Estimated by a model fitted to DFT

At the surrogate HSE level, a pair made of a substitutional Sn impurity at the Ge site and a substitutional Pd impurity at the Ge site in zinc-blende Si0.5Ge0.5 (F-43m) (an ordered alloy) (remark: shallow levels aren't counted) shows a (−/2−) defect level above the top of the valence band of 1.08 eV. According to estimated HSE, a pair made of a substitutional Sc impurity at the Zr site and a substitutional As impurity at the Zr site in ordered Hf0.5Zr0.5O2 (Pc) (an ordered alloy) (remark: shallow levels aren't counted) has a (2−/4−) defect level above the top of the valence band of 4.87 eV.